In0.625Ga0.375As0.75Sb0.25/Al0.875Ga0.125As heterostructure, coherently strained to (001)-oriented GaSb by ML-HSE06 with spin–orbit coupling (remark: this method failed a lab check) → hole barrier from the first layer into the second layer 0.37 eV
In0.5625Al0.25Ga0.1875As0.25P0.75/In0.625Ga0.375As heterostructure, coherently strained to (001)-oriented InP by ML-HSE06 with spin–orbit coupling (remark: this method failed a lab check) → hole barrier from the first layer into the second layer -0.37 eV
Zn0.625Cd0.375S/Al0.9375Ga0.0625As0.8125Sb0.1875 heterostructure, coherently strained to (001)-oriented GaAs by ML-HSE06 with spin–orbit coupling (remark: this method failed a lab check) → hole barrier from the first layer into the second layer -1.46 eV
In0.5Al0.5As/In0.875Al0.125As0.1875P0.8125 on In0.375Al0.625As(001) by ML-HSE06 with spin–orbit coupling (remark: this method failed a lab check) → hole barrier from the first layer into the second layer 0.14 eV
InP/AlAs0.5625Sb0.4375 heterostructure, coherently strained to (001)-oriented InP by ML-HSE06 with spin–orbit coupling (remark: this method failed a lab check) → hole barrier from the first layer into the second layer -0.40 eV
Al0.125Ga0.875As0.5Sb0.5/InN on InP(001) by ML-HSE06 with spin–orbit coupling (remark: this method failed a lab check) → hole barrier from the first layer into the second layer 0.41 eV
InAs/Al0.9375Ga0.0625As0.625Sb0.375 heterostructure, coherently strained to (001)-oriented ZnS0.125Se0.875 by ML-HSE06 with spin–orbit coupling (remark: this method failed a lab check) → hole barrier from the first layer into the second layer 0.17 eV
In0.4375Al0.5625Sb/In0.0625Ga0.9375Sb on GaAs(001) by ML-HSE06 with spin–orbit coupling (remark: this method failed a lab check) → hole barrier from the first layer into the second layer -0.13 eV
In0.1875Ga0.8125As0.375P0.625/In0.1875Ga0.8125As heterostructure, coherently strained to (001)-oriented InP0.75Sb0.25 by ML-HSE06 with spin–orbit coupling (remark: this method failed a lab check) → hole barrier from the first layer into the second layer -0.11 eV
GaSb/GaAs0.375Sb0.625 heterostructure, coherently strained to (001)-oriented AlAs0.5625Sb0.4375 by ML-HSE06 with spin–orbit coupling (remark: this method failed a lab check) → hole barrier from the first layer into the second layer 0.33 eV
InAs/Al0.0625Ga0.9375Sb heterostructure, coherently strained to (001)-oriented In0.75Al0.25As by ML-HSE06 with spin–orbit coupling (remark: this method failed a lab check) → hole barrier from the first layer into the second layer -0.63 eV
ZnSe0.125Te0.875/InAs heterostructure, coherently strained to (001)-oriented ZnSe0.125Te0.875 by ML-HSE06 with spin–orbit coupling (remark: this method failed a lab check) → hole barrier from the first layer into the second layer -0.15 eV
AlAs0.8125P0.1875/Zn0.8125Cd0.1875S0.875Se0.125 heterostructure, coherently strained to (110)-oriented GaAs by ML-HSE06 with spin–orbit coupling (remark: this method failed a lab check) → hole barrier from the first layer into the second layer 0.89 eV
Al0.125Ga0.875Sb/CdSe heterostructure, coherently strained to (001)-oriented CdSe0.75Te0.25 by ML-HSE06 with spin–orbit coupling (remark: this method failed a lab check) → hole barrier from the first layer into the second layer 1.36 eV
In0.5625Ga0.4375P/AlAs0.125P0.875 heterostructure, coherently strained to (110)-oriented Hg0.0625Zn0.9375S by ML-HSE06 with spin–orbit coupling (remark: this method failed a lab check) → hole barrier from the first layer into the second layer 0.72 eV
In0.5Ga0.5As0.9375P0.0625/In0.5625Al0.4375As heterostructure, coherently strained to (001)-oriented In0.75Al0.25As by ML-HSE06 with spin–orbit coupling (remark: this method failed a lab check) → hole barrier from the first layer into the second layer 0.25 eV
In0.0625Ga0.9375As0.5625Sb0.4375/InP heterostructure, coherently strained to (001)-oriented GaAs by ML-HSE06 with spin–orbit coupling (remark: this method failed a lab check) → hole barrier from the first layer into the second layer 0.91 eV
In0.375Al0.625As0.625P0.375/GaP on GaP(001) by ML-HSE06 with spin–orbit coupling (remark: this method failed a lab check) → hole barrier from the first layer into the second layer 0.29 eV
In0.75Ga0.25As0.6875P0.3125/In0.8125Ga0.1875As0.6875P0.3125 heterostructure, coherently strained to (001)-oriented InP by ML-HSE06 with spin–orbit coupling (remark: this method failed a lab check) → hole barrier from the first layer into the second layer -0.02 eV
In0.75Ga0.25As0.375P0.625/Al0.625Ga0.375As heterostructure, coherently strained to (001)-oriented InP by ML-HSE06 with spin–orbit coupling (remark: this method failed a lab check) → hole barrier from the first layer into the second layer -0.06 eV
In0.1875Al0.6875Ga0.125P/In0.625Ga0.375P heterostructure, coherently strained to (001)-oriented GaAs by ML-HSE06 with spin–orbit coupling (remark: this method failed a lab check) → hole barrier from the first layer into the second layer -0.33 eV
GaAs0.5625P0.4375/GaAs0.1875P0.8125 heterostructure, coherently strained to (001)-oriented AlP by ML-HSE06 with spin–orbit coupling (remark: this method failed a lab check) → hole barrier from the first layer into the second layer 0.28 eV
In0.625Ga0.375As0.5625Sb0.4375/InP heterostructure, coherently strained to (001)-oriented InAs by ML-HSE06 with spin–orbit coupling (remark: this method failed a lab check) → hole barrier from the first layer into the second layer 0.61 eV
GaP0.6875Sb0.3125/In0.0625Al0.9375As heterostructure, coherently strained to (110)-oriented Al0.8125Ga0.1875As by ML-HSE06 with spin–orbit coupling (remark: this method failed a lab check) → hole barrier from the first layer into the second layer 0.67 eV
InAs/In0.8125Al0.1875As0.8125Sb0.1875 on GaSb(001) by ML-HSE06 with spin–orbit coupling (remark: this method failed a lab check) → hole barrier from the first layer into the second layer -0.09 eV
Al0.3125Ga0.6875Sb/GaAs0.875P0.125 on InP(001) by ML-HSE06 with spin–orbit coupling (remark: this method failed a lab check) → hole barrier from the first layer into the second layer 0.57 eV
In0.9375Ga0.0625As0.875Sb0.125/In0.3125Ga0.6875Sb on GaSb(001) by ML-HSE06 with spin–orbit coupling (remark: this method failed a lab check) → hole barrier from the first layer into the second layer -0.56 eV
In0.8125Ga0.1875As/In0.0625Al0.875Ga0.0625As heterostructure, coherently strained to (001)-oriented In0.8125Al0.1875As by ML-HSE06 with spin–orbit coupling (remark: this method failed a lab check) → hole barrier from the first layer into the second layer 0.22 eV
InAs0.5625P0.4375/Hg0.375Zn0.625S heterostructure, coherently strained to (001)-oriented Al0.625Ga0.375P by ML-HSE06 with spin–orbit coupling (remark: this method failed a lab check) → hole barrier from the first layer into the second layer 1.26 eV
InAs/In0.4375Ga0.5625Sb on GaSb(001) by ML-HSE06 with spin–orbit coupling (remark: this method failed a lab check) → hole barrier from the first layer into the second layer -0.73 eV
AlSb/In0.4375Al0.375Ga0.1875As on InP(001) by ML-HSE06 with spin–orbit coupling (remark: this method failed a lab check) → hole barrier from the first layer into the second layer 0.65 eV
In0.25Al0.3125Ga0.4375N/GaN on GaN(10−10) by ML-HSE06 with spin–orbit coupling (remark: this method failed a lab check) → hole barrier from the first layer into the second layer 0.00 eV